ML estimates for possibly hypothetical materials

With ML-DFT (r2SCAN), we obtain for orthorhombic Au₆InSe [Pmm2] an absorption cross section per particle volume (C_abs/V) for a small sphere immersed in water, 700 to 1350 nm of 4.2 μm²/μm³.

With ML-DFT (r2SCAN), we obtain for KH2PO4 [P21/c] an E(VB) − E(VB−1) of 0.00 eV.